Predictions of a model fitted to DFT for real and hypothetical materials (not calculations):

ML-DFT (r2SCAN) run on AgTiF5 in Immm finished: CBM effective mass = 3 m0
ML-DFT (r2SCAN) run on largely disordered HfPt on amorphous HfO2 (remark: a learned potential made the glass) finished: work of separation W_sep without relaxation = 4.1 J m-2
ML-r2SCAN+rVV10 run on Ba8SnBi2Sb4O9 in C2/c finished: hole effective mass m_h* = 0.7 m0
ML-DFT (r2SCAN) run on CoNi2IrSe8 in P63/mmc finished: shear modulus of elasticity = 31 GPa
ML-DD-RSH-CAM run on YAP (YAlO3), Ca at the Al position (Ca_Al) (remark: further charges may be stable) finished: transition level ε(0/1-) measured from the VBM = 1.8 eV
ML-DFT (r2SCAN) run on VCoSi on α-Ga2O3(0001) finished: γ_int = 0.6 J m-2
ML-DFT (r2SCAN) run on In2WPd in Fm-3m, (110) surface finished: r²SCAN adsorption energy of NH3 = -0.9 eV
ML-DFT (r2SCAN) run on YCu4Si2 in Pnnm, (1 2 1) slab finished: E_vac − E_F = 4.2 eV
ML-DFT (r2SCAN) run on Pd2C in I4/mcm, (211) surface finished: E_vac − E_F = 5.0 eV
ML-DFT (r2SCAN) run on amorphous Zr46Mg32La22 oxynitride with 50% N (remark: a learned potential made the glass) finished: ε_s = 24
ML-DFT (r2SCAN) run on crystalline HfSnN2 gate electrode on a-ZrO2, with 4.5 O/nm² at the interface (remark: a learned potential made the glass; this method failed a lab check) finished: EWF = 4.3 eV
ML-r2SCAN+rVV10 run on Ba2SnTe2S2 in P21/m, (0 0 1) slab, from the bulk band edges finished: E_vac − E_VBM = 3.7 eV
ML-DFT (r2SCAN) run on Li2CN2 in C2/m, (0 0 1) slab, from the bulk band edges finished: E_vac − E_VBM = 4.8 eV
ML-hybrid DFT (HSE06) run on amorphous Si25.6Al9.8Sc2.3O48.7N13.7 (remark: a learned potential made the glass) finished: predicted band gap (tail states included) = 4.5 eV
ML-r2SCAN+rVV10 with HSE06 band edges run on cubic CdSe(110)/hexagonal MoS2(0001) stack finished: hole barrier from CdSe into MoS2 = -0.4 eV
ML-r2SCAN+U, with HSE06's ε∞ run on KBiFeTaO6 in R3 finished: ε(0) = 35